Machine-learning estimates, not calculations

{"formula": "P63/mmc ZrNi3(0001) on Fm-3m Ir2P(111)", "xc": "ML-estimated r2SCAN+rVV10", "work of separation [J/m²]": 3.85}
{"formula": "monoclinic TaSb2(001) on top of orthorhombic GeS(001)", "xc": "ML-estimated r2SCAN+rVV10", "remark": "this method failed a lab check: work of separation", "work of separation [J/m²]": 1.88}